Machine-learning estimates, not calculations

Calculations on a P<sub>Si</sub>-S<sub>N</sub> pair in beta-silicon nitride in P6<sub>3</sub>/m with ML-predicted hybrid DFT (HSE06) yield a binding energy of the complex (isolated defects minus complex) for (P<sub>Si</sub>-S<sub>N</sub>)<sup>+2</sup> formed from P<sub>Si</sub><sup>+1</sup> + S<sub>N</sub><sup>+1</sup> of -0.58 eV.
Calculations on an As<sub>Si</sub>-Li<sub>i</sub> pair in c-silicon with ML-predicted hybrid DFT (HSE06) yield a binding energy of the complex (isolated defects minus complex) for (As<sub>Si</sub>-Li<sub>i</sub>)<sup>0</sup> formed from As<sub>Si</sub><sup>+1</sup> + Li<sub>i</sub><sup>+1</sup> + 2 e⁻ of 0.04 eV.
With ML-estimated hybrid DFT (HSE06), we obtain for a Ge<sub>Ga</sub>-Na<sub>Ga</sub> pair in wurtzite gallium nitride a binding energy of the complex (isolated defects minus complex) for (Ge<sub>Ga</sub>-Na<sub>Ga</sub>)<sup>-1</sup> formed from Ge<sub>Ga</sub><sup>+1</sup> + Na<sub>Ga</sub><sup>-2</sup> of 1.02 eV.
Calculations on an In<sub>Hf</sub>-Hf<sub>i</sub> pair in m-hafnium oxide with estimated hybrid DFT (HSE06) (remark: shallow levels aren't counted) yield a transition level ε(0/+1) measured from the VBM of 4.68 eV.
With ML-hybrid DFT (HSE06), we obtain for a S<sub>As</sub>-F<sub>i</sub> pair in cubic gallium arsenide a binding energy of the complex (isolated defects minus complex) for neutral pair from neutral constituents of 1.79 eV.
Calculations on Cu on Al's site next to Sn on Al's site in α-Al2O3 in R-3c with ML-predicted hybrid DFT (HSE06) (remark: shallow levels aren't counted) yield a transition level ε(−3/−1) measured from the VBM of 6.65 eV.
Calculations on a B<sub>Zr</sub>-Ga<sub>Zr</sub> pair in monoclinic zirconia in P2<sub>1</sub>/c with ML-hybrid DFT (HSE06) (remark: shallow levels aren't counted) yield a transition level ε(+1/+2) measured down from the CBM of 4.62 eV.
With ML-estimated DFT (r2SCAN), we obtain for Ta<sub>i</sub> diffusion in anatase titanium dioxide (5+ charge state) a migration barrier of 2.15 eV.
With ML-estimated hybrid DFT (HSE06), we obtain for a Sb<sub>Si</sub>-H<sub>i</sub> pair in β-silicon carbide a binding energy of the complex (isolated defects minus complex) for Fermi level at the valence band maximum of -0.42 eV.
Calculations on a pair made of Hf on the Ga site and the vanadium interstitial in beta-gallium oxide in C2/m with ML-hybrid DFT (HSE06) (remark: shallow levels aren't counted) yield a transition level ε(+1/+2) measured from the VBM of 3.48 eV.
Calculations on a Ga<sub>Ge</sub>-Be<sub>i</sub> pair in tetragonal germanium dioxide with surrogate hybrid DFT (HSE06) yield a binding energy of the complex (isolated defects minus complex) for neutral pair from neutral constituents of 4.59 eV.
With surrogate hybrid DFT (HSE06), we obtain for a Be<sub>B</sub>-La<sub>B</sub> pair in hexagonal boron nitride (remark: shallow levels aren't counted) a transition level ε(−1/0) measured from the VBM of 2.55 eV.